Estimated by a model fitted to DFT

| Crystal | Functional | Remark | Interfacial work of separation [J/m²] |
|---|---|---|---|
| Pm-3m NdHg(110) on Pnma ZrGe(001) | ML-predicted r²SCAN+rVV10 | - | 1.94 |
| Pm-3m Ba3SnO(110) on Fm-3m Co(100) | ML-predicted r²SCAN+rVV10 | - | 1.04 |
| TiAl(101) with a CuAl2(101) overlayer | ML-predicted r²SCAN+rVV10 | - | 2.92 |
| Ni3Si(111) with an YB2(10-10) overlayer | ML-predicted r²SCAN+rVV10 | - | 4.51 |
| LaSe(100) with a ScPt(110) overlayer | ML-predicted r²SCAN+rVV10 | - | 1.3 |
| Al(111) on Ta3N5(011) (pseudobrookite structure) | ML-predicted r²SCAN+rVV10 | this method failed its lab check | 1.27 |
| P6/mmm YbSi2(10-11) on Fm-3m Ag(111) | ML-predicted r²SCAN+rVV10 | - | 1.71 |
| Cr2AlC(10-10) with a PtSb(10-10) overlayer | ML-predicted r²SCAN+rVV10 | - | 1.45 |
| HfRu(100) with a CoSn2(101) overlayer | ML-predicted r²SCAN+rVV10 | - | 3.51 |
| CaO(100) with a tetragonal YSi2(001) overlayer | ML-predicted r²SCAN+rVV10 | this method failed a lab check: work of separation | 0.8 |
| Nd2O2S(0001) with an YF3(101) overlayer | ML-predicted r²SCAN+rVV10 | - | 1.08 |
| P4/mbm Nb3B2(111) on I4/mcm Zr2Si(101) | ML-predicted r²SCAN+rVV10 | - | 4.02 |